ML estimates for materials that may not exist:

With ML-r2SCAN, we obtain for monoclinic Ca4HfGeO8 (space group P2_1/m) a mh* of 2.97 m0.
With ML-r2SCAN+rVV10, we obtain for monoclinic Cs2KScH2Br8 (space group C2/c) a mh* of 4.9 m0.
With ML-r2SCAN, we obtain for tetragonal Cu3ZnF8 (space group P4/mbm) a mh* of 11.0 m0.
Calculations on cubic LiHfFeAs (space group F-43m) with ML-r2SCAN+rVV10 yield a mh* of 1.07 m0.
Calculations on monoclinic Zn8TeSe2S5 (space group C2) with ML-r2SCAN yield a mh* of 0.74 m0.
Calculations on monoclinic SrGeSi2O7 (space group C2) with ML-r2SCAN yield a mh* of 3.3 m0.
With ML-r2SCAN+U+rVV10, we obtain for orthorhombic Tl2CrCl3F (space group Cmmm) a mh* of 2.17 m0.
Calculations on K6NiCl8 (space group Fm-3m) with ML-r2SCAN+U yield a mh* of 14.2 m0.
Calculations on trigonal CsNaB2Br8 (space group P-3) with ML-r2SCAN+rVV10 yield a mh* of 5.4 m0.
Calculations on hexagonal LiZnAs (space group P-6m2) with ML-r2SCAN yield a mh* of 0.308 m0.
Calculations on rhombohedral CaMn3(CO3)4 (space group R32) with ML-r2SCAN+U yield a mh* of 7.0 m0.
With ML-r2SCAN, we obtain for tetragonal NaBa16Ag7Sc8O32 (space group I4/mmm) a mh* of 2.18 m0.
Calculations on orthorhombic TaP2O6 (space group Amm2) with ML-r2SCAN+U yield a mh* of 2.10 m0.
Calculations on triclinic Se10H11N3OS (space group P-1) with ML-r2SCAN+rVV10 yield a mh* of 3.18 m0.
With ML-r2SCAN+rVV10, we obtain for trigonal Si2P4SeS12 (space group P3m1) a mh* of 1.89 m0.
Calculations on orthorhombic Sr2AlGaO5 (space group Ima2) with ML-r2SCAN yield a mh* of 1.20 m0.